Estimated by a model fitted to DFT

{"compound": "I4/mmm In(101) on Fm-3m TbTe(100)", "method": "estimated r²SCAN+rVV10", "interfacial work of separation [J/m^2]": 0.83}
{"compound": "Pmc21 AlInN2(010) [wurtzite (10-10)] on P42/mmc PtS(110)", "method": "estimated r²SCAN+rVV10", "interfacial work of separation [J/m^2]": 1.46}
{"compound": "trigonal CaMg2As2(0001) deposited on tetragonal BaCu2O2(100)", "method": "estimated r²SCAN+rVV10", "interfacial work of separation [J/m^2]": 1.3}
{"compound": "cubic BaSnO3(100) deposited on anti-Ruddlesden-Popper Ca4P2O(001)", "method": "estimated r²SCAN+rVV10", "interfacial work of separation [J/m^2]": 1.74}
{"compound": "L12 NbRh3(100) deposited on rhombohedral SrCN2(11-20)", "method": "estimated r²SCAN+rVV10", "remark": "this method failed a lab check: work of separation", "interfacial work of separation [J/m^2]": 1.17}
{"compound": "Y(0001) on top of Pt-terminated PtCoO2(0001)", "method": "estimated r²SCAN+rVV10", "remark": "this method has passed no lab check, and failed one on pairs that react", "interfacial work of separation [J/m^2]": 5.92}
{"compound": "tetragonal PdHg(110) deposited on hexagonal LaSeF(0001)", "method": "estimated r²SCAN+rVV10", "remark": "this method failed a lab check: work of separation", "interfacial work of separation [J/m^2]": 0.95}
{"compound": "fcc Al(111) deposited on cubic RhSi(100)", "method": "estimated r²SCAN+rVV10", "interfacial work of separation [J/m^2]": 2.45}
{"compound": "Cmc21 MoP2(111) on I4/mmm Pt2Si(112)", "method": "estimated r²SCAN+rVV10", "interfacial work of separation [J/m^2]": 2.38}
{"compound": "tetragonal Ta2Se(001) deposited on cubic BaZrO3(100)", "method": "estimated r²SCAN+rVV10", "remark": "this method failed a lab check: work of separation", "interfacial work of separation [J/m^2]": 0.46}
{"compound": "orthorhombic Cu3Ge(100) deposited on hexagonal Ti(10-10)", "method": "estimated r²SCAN+rVV10", "interfacial work of separation [J/m^2]": 3.61}
{"compound": "Pm-3m Ni3Si(111) on R-3m Sb2Te3(0001)", "method": "estimated r²SCAN+rVV10", "remark": "this method failed a lab check: work of separation", "interfacial work of separation [J/m^2]": 1.34}
{"compound": "hexagonal Hf(0001) deposited on cubic NiAl(111)", "method": "estimated r²SCAN+rVV10", "interfacial work of separation [J/m^2]": 4.29}
{"compound": "cubic CdTe(110) deposited on cubic BaO(100)", "method": "estimated r²SCAN+rVV10", "interfacial work of separation [J/m^2]": 0.43}
{"compound": "cubic ScS(100) deposited on orthorhombic BaI2(100)", "method": "estimated r²SCAN+rVV10", "remark": "this method failed a lab check: work of separation", "interfacial work of separation [J/m^2]": 0.39}
{"compound": "cubic SrTl(111) deposited on rhombohedral Ni3S2(10-11)", "method": "estimated r²SCAN+rVV10", "interfacial work of separation [J/m^2]": 1.46}
{"compound": "P21/m TaSe3(10-1) on P21/m Ir4Si5(10-1)", "method": "estimated r²SCAN+rVV10", "interfacial work of separation [J/m^2]": 1.26}
{"compound": "P63/mmc Sr(10-11) on Fm-3m Cu(110)", "method": "estimated r²SCAN+rVV10", "interfacial work of separation [J/m^2]": 1.99}
{"compound": "orthorhombic PtSi(101) deposited on tetragonal FePt(100)", "method": "estimated r²SCAN+rVV10", "interfacial work of separation [J/m^2]": 3.89}
{"compound": "P-6m2 TaN(10-10) on C2/m CuAl(001)", "method": "estimated r²SCAN+rVV10", "interfacial work of separation [J/m^2]": 2.59}
{"compound": "hexagonal NbAu2(10-11) deposited on tetragonal W5Si3(101)", "method": "estimated r²SCAN+rVV10", "interfacial work of separation [J/m^2]": 3.43}
{"compound": "rhombohedral Ti8C5(01-15) deposited on orthorhombic CaTi2O4(010)", "method": "estimated r²SCAN+rVV10", "interfacial work of separation [J/m^2]": 3.37}
{"compound": "trigonal SiO2(10-10) deposited on α-SnWO4(010)", "method": "estimated r²SCAN+rVV10", "interfacial work of separation [J/m^2]": 1.8}
{"compound": "orthorhombic V3B4(001) deposited on tetragonal Hf3Te2(001)", "method": "estimated r²SCAN+rVV10", "interfacial work of separation [J/m^2]": 1.73}